Surrogate-model predictions

* HfSiO4 (space group I41/amd), one Al atom in place of a host Hf atom and the In_Hf substitutional defect on neighbouring sites: estimated HSE06 (remark: shallow levels aren't counted) +1/0 charge-state transition energy above the VBM 0.19 eV
* anatase TiO2, Ta on Ti's site next to interstitial Li: ML-predicted HSE06 Fermi-level-dependent binding energy at mid-gap -0.14 eV
* CdTe (space group F-43m), F migration by the vacancy mechanism, zinc-blende, on Te's site, paired with a vacancy of Te, charge -1: ML-predicted r2SCAN activation energy for migration 1.69 eV
* bulk hexagonal BN, Ge on the B site beside an Al atom occupying a B site: ML-estimated HSE06 binding energy (attraction positive) for Al_B(0) + Ge_B(-1) → Al_B–Ge_B(-1) 0.54 eV
* silicon, Cl_i defect and the C interstitial side by side: surrogate HSE06 neutral binding energy 2.21 eV
* cubic Sc2O3 (space group Ia-3), Mg_Sc-Ta_Sc pair: ML-HSE06 (remark: shallow levels aren't counted) ε(+2/+1) referenced to the valence band edge 0.25 eV
* HfO2, Pd(i) [+1], monoclinic: ML-estimated r2SCAN migration barrier 2.82 eV
* cuprite Cu2O, K on interstitial sites with charge +1: ML-predicted r2SCAN activation energy for migration 0.5 eV
* β-Ga2O3, Se_O + V_O complex in the 0 charge state: ML-r2SCAN migration barrier 3.53 eV
* wurtzite GaN, interstitial Cr next to interstitial F: ML-predicted HSE06 complex binding energy, Cr_i(+1) + F_i(-1) → Cr_i–F_i(0) 0.98 eV
* 4H-SiC, single Be interstitial directly beside the N_i defect: surrogate HSE06 (remark: shallow levels aren't counted) ε(+1/-1) referenced to the valence band edge 2.89 eV
* zinc-blende InP (space group F-43m), complex of Cu on the In sublattice and the Ga_P substitutional defect at nearest-neighbour separation: surrogate HSE06 (remark: shallow levels aren't counted) ε(-1/-2) − E_V 1.32 eV
* A-La2O3, Sb on La's site next to interstitial K: ML-estimated HSE06 (remark: shallow levels aren't counted) transition level above valence band (+3/+1) 2.83 eV
* alpha-Al2O3 (space group R-3c), Be in place of one Al atom next to F at an O site: ML-HSE06 charge-conserving binding energy for Be_Al(+1) + F_O(+1) → Be_Al–F_O(+2) 0.06 eV
* monoclinic ZrO2, single O interstitial as a nearest neighbour of Cu on the Zr sublattice: ML-estimated HSE06 binding energy for Cu_Zr(0) + O_i(+2) → Cu_Zr–O_i(+2) 1.2 eV
* α-quartz SiO2, Na_i-Na_i pair: ML-HSE06 binding energy of the pair in charge state 0 2.23 eV